Approximate values from a learned model for known or invented materials

ML-r²SCAN run on BaS4ScSr2 in P2/m finished: volume-normalised absorption cross-section of a small spherical particle in water over 700–1350 nm = 19.9 μm²/μm³